{"formula": "CaMgV2SiO8", "sg": "Pnna", "case": "at 300 K", "xc": "ML-r2SCAN+U", "κ_L (isotopically pure) [W/(m K)]": 3.6}
{"formula": "a-Se77S17Zn6", "xc": "ML-r2SCAN with HSE06's shift", "remark": "a learned potential made the glass; this method failed a lab check", "estimated E_g (Tauc) [eV]": 1.49}
{"formula": "amorphous Hf86Zn14 oxide", "xc": "ML-r2SCAN+rVV10", "remark": "a learned potential made the glass", "energy of formation ΔE_f [eV per atom]": -3.51}
{"formula": "CsY(NH2)4", "sg": "C2/c", "case": "(010) surface", "xc": "ML-r2SCAN+rVV10", "VBM depth below vacuum [eV]": 3.98}
{"formula": "Cu2CdSiSe2S2", "sg": "C2", "case": "interstitial H, in the growth that favours it most", "xc": "ML-r2SCAN with HSE06 band edges", "remark": "further charges may be stable", "ΔH_f (E_F = E_VBM + E_g/2) [eV]": 1.82}
{"formula": "HfNbN3", "sg": "Pnma", "xc": "ML-HSE06", "estimated E_gap [eV]": 0.38}
{"formula": "Ba2Sc3Ga2", "sg": "C2/m", "xc": "ML-r2SCAN", "Drude plasma energy ħΩ_p [eV]": 1.65}
{"formula": "YCoO3", "sg": "Pnma", "case": "N on O's site", "xc": "ML-r2SCAN with HSE06 band edges", "remark": "further charges may be stable", "ε(-/0) − E_v [eV]": 2.47}
{"formula": "Ba2SrCoV2F14", "sg": "C2/c", "xc": "ML-r2SCAN+U", "compression modulus [GPa]": 63}
{"formula": "amorphous Ta0.7La0.3O1.6N0.4 gate dielectric on 1L-MoS2", "xc": "ML-r2SCAN with hybrid band edges", "remark": "a learned potential made the glass; this method failed a lab check", "ΔE_c (barrier for electrons) [eV]": 1.70}
{"formula": "ZnSe", "sg": "F-43m", "case": "Zn–Se antisite pair, charge: 0", "xc": "ML-r2SCAN", "E_f (close antisite pair) [eV]": 6.81}
{"formula": "Rb2Zr2S3", "sg": "R-3m", "xc": "ML-r2SCAN", "estimated E_gap [eV]": 0.00}
{"formula": "Be3Bi4SeS8", "sg": "C2/c", "xc": "ML-DD-r2SCANH with spin-orbit coupling", "estimated E_gap [eV]": 1.46}
{"formula": "ZrTiGe3Ru3S4O12", "sg": "P-421m", "xc": "ML-r2SCAN", "remark": "without LO-TO splitting", "highest-frequency Γ mode without LO–TO splitting [cm^-1]": 860}
{"formula": "RaCu2ThS4", "sg": "C2/m", "case": "S on Ra's site", "xc": "ML-r2SCAN+rVV10 with HSE06 band edges", "remark": "further charges may be stable", "ε(0/+) − E_v [eV]": 0.29}
{"formula": "Ca2SnS4", "sg": "Cmmm", "case": "(100)-oriented surface", "xc": "ML-r2SCAN", "VBM depth below vacuum [eV]": 5.85}